A machine-learned model estimated all of the following values to approximate the stated functional; they are not calculations or measurements. Some random noise has been added.

Surrogate HSE06 puts the defect-pair binding energy (all species neutral, positive for attraction) for MgO (Fm-3m) containing Al at an interstitial site and substitutional S on the O site as nearest neighbours at about 0.48 eV.
With exchange and correlation described by surrogate HSE06, the neutral complex binding energy for a vacancy left by a missing Cd atom and the Pd_i defect in adjacent positions in the CdTe lattice is 2.5 eV.
Applied to substitutional Te adjacent to an extra Zn atom between lattice sites in C (Fd-3m), surrogate HSE06 gives the binding energy (energy released when two neutral defects form a neutral pair) as about 0.44 eV.
Next is substitutional S on the O site directly beside Br at a site normally held by O in anatase TiO2, where surrogate HSE06 puts the pair binding energy (neutral charge states, negative if unbound) at 0.5 eV.
The surrogate HSE06 binding energy (separated minus paired, all defects neutral) for the Au interstitial and an extra Hf atom between lattice sites in adjacent positions in the C lattice is 2.93 eV.
In the surrogate HSE06 description of a defect pair in α-Al2O3 with one Mn atom in place of a host Al atom next to interstitial Zn, the pair dissociation energy (energy needed to split the neutral pair into isolated neutral defects) is about 2.7 eV.
Surrogate HSE06 | one Ge atom in place of a host B atom in the first coordination shell of the V_As defect in BAs | binding energy (energy released when two neutral defects form a neutral pair) | 3.2 eV
What does surrogate HSE06 give for the pair binding energy (neutral charge states, negative if unbound) of quartz-type GeO2 with the Sc_i defect sitting right next to one As atom in place of a host Ge atom? about 2.57 eV.
The surrogate HSE06 pair stabilization energy (energy saved by combining two neutral defects into a neutral complex) for the nearest-neighbour configuration of Se at a site normally held by N and one Au atom in an interstitial position in AlN (P63mc) is 2.75 eV.
Applied to the first-neighbour pair formed by one Br atom in place of a host O atom and a single H interstitial in hexagonal La2O3, surrogate HSE06 gives the pair binding strength (energy by which the neutral pair lies below its separate neutral constituents) as about 0.11 eV.
The entry for the 1NN complex of substitutional Y on the Zn site with an interstitial Ni atom in wurtzite ZnO records the surrogate HSE06 pair binding energy (energy of the isolated neutral defects minus that of the neutral pair) as about 0.54 eV.
Question: For Ru at an interstitial site and an extra S atom between lattice sites side by side in HfSiO4, what is the pair dissociation energy (energy needed to split the neutral pair into isolated neutral defects) in surrogate HSE06? Answer: about 3.7 eV.
The surrogate HSE06 functional places the neutral-pair binding energy (positive when the pair is more stable than its separate neutral parts) for the 1NN complex of an extra H atom between lattice sites with an interstitial Cr atom in In2O3 (Ia-3) at about 0.7 eV.
Our surrogate HSE06 estimate of the defect-pair binding energy (all species neutral, positive for attraction) for a defect pair in hafnon, HfSiO4 with the Ni_i defect next to a single Al interstitial is about 0.26 eV.
For reference, the surrogate HSE06 binding energy (separated minus paired, all defects neutral) for ZrSiO4 containing F at an interstitial site and a single Ga atom replacing Si as nearest neighbours is 1.07 eV.
Surrogate HSE06 puts the binding energy (drop in energy from two distant neutral defects to one neutral pair) for a single As atom replacing P with the Se-on-P substitution as its nearest neighbour in zinc-blende InP at 0.0 eV.
Turning to the 1NN complex of interstitial vanadium with interstitial Zn in α-quartz SiO2 (remark: all defects neutral), the surrogate HSE06 binding energy amounts to about 1.0 eV.
